Q: What does ML-r2SCAN+rVV10 give for Pnma MoO3(100) on Fm-3m LaBi(100) (remark: this method failed a lab check)?
A: The work per unit area to separate the interface into two free surfaces is 1.2 J/m2.